These calculated values have been blurred a little, so none is exact

{"formula": "GaN", "case": "F–O complex (F_{i}–O_{N})", "xc": "approximate HSE06", "remark": "O_N–F_i(+2) can rearrange into a lower defect; F_i can rearrange into a lower defect", "pairing energy ((O_{N}–F_{i})^{2+} formed from O_{N}^{+} + F_{i}^{+}, > 0 is attractive) [eV]": -0.32}
{"formula": "α-Al2O3", "sg": "R-3c, #167", "case": "vacancy–Si complex (V_{Al}–Si_{Al})", "xc": "approximate HSE06", "remark": "Si_Al–v_Al can rearrange into a lower defect; v_Al can rearrange into a lower defect", "pairing energy ((Si_{Al}–V_{Al})^{0} formed from Si_{Al}^{+} + V_{Al}^{-}, > 0 is attractive) [eV]": 1.15}
{"formula": "Si", "case": "O–P complex (O_{i}–P_{Si})", "xc": "approximate HSE06", "pairing energy (neutral pair from neutral constituents, > 0 is attractive) [eV]": 0.14}
{"formula": "quartz (SiO2)", "sg": "P3_221, #154", "case": "Mg–Ge complex (Mg_{Si}–Ge_{Si})", "xc": "approximate HSE06", "pairing energy ((Ge_{Si}–Mg_{Si})^{2-} formed from Ge_{Si}^{0} + Mg_{Si}^{2-}, > 0 is attractive) [eV]": 0.3}
{"formula": "wurtzite AlN", "sg": "P63mc", "case": "Be on Al's site next to Li on Al's site", "xc": "approximate HSE06", "pairing energy ((Be_{Al}–Li_{Al})^{2-} formed from Be_{Al}^{-} + Li_{Al}^{-}, > 0 is attractive) [eV]": 0.29}
{"formula": "Ge", "case": "S–N complex (S_{Ge}–N_{Ge})", "xc": "approximate HSE06", "pairing energy (neutral pair from neutral constituents, > 0 is attractive) [eV]": 2.06}
{"formula": "4H-SiC", "case": "N–P complex (N_{i}–P_{Si})", "xc": "approximate HSE06", "remark": "N_i can rearrange into a lower defect", "pairing energy ((P_{Si}–N_{i})^{2+} formed from P_{Si}^{+} + N_{i}^{+}, > 0 is attractive) [eV]": -0.18}
{"formula": "m-HfO2", "case": "Ta–Mg complex (Ta_{Hf}–Mg_{Hf})", "xc": "approximate HSE06", "pairing energy (Fermi level at the conduction band minimum, > 0 is attractive) [eV]": -0.34}
{"formula": "β-Si3N4", "sg": "P6_3/m, #176", "case": "P–Ge complex (P_{Si}–Ge_{Si})", "xc": "approximate HSE06", "remark": "Ge_Si–P_Si(-5) has rearranged away from the named sites; some electrons of Ge_Si–P_Si(-5) may be the host's own; Ge_Si–P_Si(-5) may not be converged; some electrons of P_Si(-3) may be the host's own", "pairing energy ((Ge_{Si}–P_{Si})^{5-} formed from Ge_{Si}^{2-} + P_{Si}^{3-}, > 0 is attractive) [eV]": -1.89}
{"formula": "β-Ga2O3", "sg": "C2/m, #12", "case": "Hf–Al complex (Hf_{Ga}–Al_{Ga})", "xc": "approximate HSE06", "pairing energy (Fermi level in the middle of the gap, > 0 is attractive) [eV]": 0.03}
{"formula": "ordered Hf0.5Zr0.5O2", "sg": "Pc, #7", "case": "Y–La complex (Y_{Zr}–La_{Zr}), ordered alloy", "xc": "approximate HSE06", "pairing energy ((La_{Zr}–Y_{Zr})^{0} formed from La_{Zr}^{0} + Y_{Zr}^{0}, > 0 is attractive) [eV]": 0.32}
{"formula": "molybdenite (MoS2)", "sg": "P6_3/mmc, #194", "case": "H–Cl complex (H_{i}–Cl_{S})", "xc": "approximate HSE06", "pairing energy ((Cl_{S}–H_{i})^{-} formed from Cl_{S}^{0} + H_{i}^{-}, > 0 is attractive) [eV]": 0.8}
{"formula": "InGaZnO4", "sg": "P2/m, #10", "case": "vacancy–N complex (V_{O}–N_{O}), ordered alloy", "xc": "approximate HSE06", "remark": "the host may rearrange around N_O–v_O(+7); N_O–v_O(+7) may not be converged; N_O(+5) may not be converged", "pairing energy ((N_{O}–V_{O})^{7+} formed from N_{O}^{5+} + V_{O}^{2+}, > 0 is attractive) [eV]": -1.94}
{"formula": "zinc-blende GaAs", "sg": "F-43m", "case": "Mg on Ga's site next to Sn on Ga's site", "xc": "approximate HSE06", "pairing energy (neutral pair from neutral constituents, > 0 is attractive) [eV]": 1.28}
{"formula": "ZrSiO4", "sg": "I4_1/amd, #141", "case": "Y–F complex (Y_{Zr}–F_{O})", "xc": "approximate HSE06", "pairing energy (Fermi level at the valence band maximum, > 0 is attractive) [eV]": 0.22}
{"formula": "MgO", "case": "Na–Ga complex (Na_{Mg}–Ga_{Mg})", "xc": "approximate HSE06", "pairing energy ((Ga_{Mg}–Na_{Mg})^{0} formed from Ga_{Mg}^{+} + Na_{Mg}^{-}, > 0 is attractive) [eV]": 0.04}